Estimated by a model fitted to DFT

Formula; Functional; Remark; Ideal work of separation (W_sep) [J/m²]
monoclinic TaSb2(10-1)/cubic Nb3Te(111) interface; estimated r2SCAN+rVV10; -; 2.36
hexagonal NbSe2(0001)/orthorhombic KCuO2(110) interface; estimated r2SCAN+rVV10; this method failed a lab check: work of separation; 0.29